Machine-learning estimates, not calculations

According to ML-r²SCAN+rVV10, Pm-3m NiAl(111) on I4/mmm VNi3(101) has a separation work of 4.66 J/m^2.
According to ML-r²SCAN+rVV10, WSi2(110)/KHoS2(10-14) (remark: this method failed a lab check: work of separation) has a separation work of 1.14 J/m^2.
According to ML-r²SCAN+rVV10, PrMg2(111)/Au(100) has a separation work of 2.95 J/m^2.
At the ML-r²SCAN+rVV10 level, ScAlN2(110) [wurtzite (10-10)]/CoF2(110) shows a separation work of 1.74 J/m^2.
At the ML-r²SCAN+rVV10 level, TaNi3(100)/YB12(111) shows a separation work of 5.9 J/m^2.
According to ML-r²SCAN+rVV10, As(0001)/AgCl(110) (remark: this method failed a lab check: work of separation) has a separation work of 0.57 J/m^2.
According to ML-r²SCAN+rVV10, Im-3m Mo(110) on P63/mmc InGaO3(0001) (remark: this method failed a lab check: work of separation) has a separation work of 2.41 J/m^2.
At the ML-r²SCAN+rVV10 level, Cr5B3(101)/CuAl2(110) shows a separation work of 3.96 J/m^2.
According to ML-r²SCAN+rVV10, R-3m RbDyO2(10-14) on R-3m Bi2Te2Se(0001) has a separation work of 0.37 J/m^2.
At the ML-r²SCAN+rVV10 level, Fm-3m Au(100) on Pm-3m YAg(110) shows a separation work of 3.03 J/m^2.
At the ML-r²SCAN+rVV10 level, I4/mmm TiGa3(001) on P4/nmm LaCuOSe(102) (remark: this method failed a lab check: work of separation) shows a separation work of 1.43 J/m^2.
According to ML-r²SCAN+rVV10, BaNb4O6(001)/Ba2CaWO6(001) (remark: this method failed a lab check: work of separation) has a separation work of 2.66 J/m^2.
At the ML-r²SCAN+rVV10 level, MgF2(100)/AuBr(001) shows a separation work of 0.14 J/m^2.
According to ML-r²SCAN+rVV10, HoTl(110)/HfSe2(0001) (remark: this method failed a lab check: work of separation) has a separation work of 1.07 J/m^2.
According to ML-r²SCAN+rVV10, Pm-3m LaCd(100) on P63/mmc MnAs(10-10) has a separation work of 2.2 J/m^2.
At the ML-r²SCAN+rVV10 level, Nd2O2Se(0001)/LaYO3(110) shows a separation work of 1.16 J/m^2.
At the ML-r²SCAN+rVV10 level, Fm-3m Na2Te(110) on Pnma SnS(100) shows a separation work of 0.32 J/m^2.
At the ML-r²SCAN+rVV10 level, FeCo(110)/α-W(111) shows a separation work of 4.81 J/m^2.
At the ML-r²SCAN+rVV10 level, NbIr3(110)/In(001) shows a separation work of 3.68 J/m^2.
At the ML-r²SCAN+rVV10 level, CuZn(110)/MoB(110) (remark: this method has passed no lab check, and failed one on pairs that react) shows an ideal work of separation (W_sep) of 3.06 J/m^2.
According to ML-r²SCAN+rVV10, Cu(100)/Zr3Ge(100) has a separation work of 3.4 J/m^2.
According to ML-r²SCAN+rVV10, ScPtSb(110)/LaCrO3(100) has a separation work of 1.81 J/m^2.
According to ML-r²SCAN+rVV10, Na(110)/YSi(010) has a separation work of 0.7 J/m^2.
At the ML-r²SCAN+rVV10 level, P6422 TaSi2(0001) on Fm-3m Rh(111) shows a separation work of 5.69 J/m^2.
According to ML-r²SCAN+rVV10, Pnma Ni2Si(101) on Pm-3m TiTc(111) has a separation work of 4.54 J/m^2.
According to ML-r²SCAN+rVV10, Ac(111)/FeCo(110) has a separation work of 2.9 J/m^2.
According to ML-r²SCAN+rVV10, I41/amd MoB(001) on I-42m Cu2CdGeTe4(001) (remark: this method failed a lab check: work of separation) has a separation work of 1.49 J/m^2.
At the ML-r²SCAN+rVV10 level, NbIr(110)/Hf5Ge3(10-10) shows a separation work of 4.87 J/m^2.
At the ML-r²SCAN+rVV10 level, TmAu(100)/K3AuO(110) (remark: this method failed a lab check: work of separation) shows a separation work of 1.05 J/m^2.
According to ML-r²SCAN+rVV10, KMgF3(110)/GaP(110) has a separation work of 0.85 J/m^2.
According to ML-r²SCAN+rVV10, P6/mmm SrAg5(0001) on I4/mcm Ta2Ni(110) has a separation work of 2.96 J/m^2.
At the ML-r²SCAN+rVV10 level, Al3Sc(111)/HfSiO4(100) (remark: this method failed a lab check: a work of adhesion's change between two substrates) shows an ideal work of separation (W_sep) of 0.98 J/m^2.